ML estimates for real and hypothetical materials (not simulated directly).

Calculations on triclinic KNa$_5$(C$_2$O$_4$)$_3$ (No. 2) with ML-r2SCAN+rVV10 yield an electron band mass of 6.2 m0.

With ML-r²SCAN, we obtain for CaZnTe2 (P3121) an electron band mass of 0.47 m0.

With ML-r2SCAN+rVV10, we obtain for triclinic C$_{10}$H$_{20}$I$_2$CuBr$_4$O$_{10}$ (No. 2) an electron band mass of 17.8 m0.

Calculations on orthorhombic Au$_4$SiSe$_4$ (No. 50) with ML-r2SCAN+rVV10 yield an electron band mass of 0.39 m0.